ML estimates for real and hypothetical materials (not calculations):

BaPd<sub>2</sub>In<sub>2</sub> (space group #139) / ML-r2SCAN / intensity reflection coefficient at 550 nm: 63.5 %
RhHfTe<sub>4</sub> (space group #10) / ML-r2SCAN+rVV10 / imaginary permittivity ε″ at 633 nm: 12.6
In<sub>4</sub>GaN<sub>5</sub> (space group #36) / ML-r2SCAN+rVV10 / predicted minimum direct band gap: 0.31 eV
BaInSbOSe2 (space group P21/m) / ML-HSE06 / predicted smallest same-k valence-to-conduction gap with SOC: 1.80 eV
ZnIn<sub>2</sub>Te<sub>2</sub>S<sub>2</sub> (space group #5) / ML-r2SCAN+rVV10 / second-order elastic constant C<sub>11</sub>: 56 GPa
Ir6TiAu (space group Pm-3) / ML-r2SCAN / ZPE: 26.6 meV/atom
K<sub>2</sub>Th<sub>2</sub>Se<sub>5</sub> (space group #36) / ML-r2SCAN, of the electrons alone, at long wavelengths / refractive index: 2.37
BaW<sub>2</sub>(I<sub>2</sub>O<sub>7</sub>)<sub>2</sub> (space group #15), temperature: 300 K / ML-r2SCAN+U / median MFP of heat-carrying phonons: 10.6 nm
ScMn<sub>6</sub>Al<sub>6</sub> (space group #71) / ML-r2SCAN / site magnetic moment (max.): 3.20 Bohr magnetons
La<sub>8</sub>Ru<sub>3</sub>Ir (space group #8) / ML-BEEF-vdW / magnetisation μ<sub>0M</sub>: 0.027 T
CoSbO4 (space group C2/m) / ML-r2SCAN+U / predicted smallest same-k valence-to-conduction gap with SOC: 2.36 eV
Hf<sub>3</sub>Rh<sub>4</sub>Ga (space group #166) / ML-r2SCAN / solar absorptivity of the opaque material: 49.6 %
SrLaAlGeO<sub>6</sub> (space group #146) / ML-r2SCAN / ZPE: 66.9 meV/atom
NiCr2GeO6 (space group R3) / ML-r2SCAN+U and HSE06 / maximum e<sub>31</sub>,f: 0.46 C/m²
Ra<sub>3</sub>NiRu<sub>2</sub>O<sub>9</sub> (space group #194), neutral vacant Ru site, Ru-rich limit / ML-r2SCAN+U / ΔM<sub>tot</sub>: 1.66 Bohr magnetons
Ga<sub>2</sub>Sc<sub>3</sub>B<sub>3</sub>O<sub>12</sub> (space group #14) / ML-r2SCAN / theoretical density: 4.35 g/cm^3